Values estimated by a neural network for real and hypothetical materials

When the Sc5Pb3/Ga2AsSb (001) interface is calculated with ML-r2SCAN with HSE06 band edges (remark: this method failed a lab check), the electron barrier is -0.1 eV. When the Mn5Ge3/zinc telluride (001) interface is calculated with ML-r2SCAN with HSE06 band edges (remark: this method failed a lab check), the electron barrier is 1.3 eV.